Surrogate-model predictions

* bixbyite Sc2O3, single C atom replacing O in the first coordination shell of substitutional Al on the Sc site: surrogate HSE06 (remark: shallow levels aren't counted) ε(-1/-2) referenced to the valence band edge 3.63 eV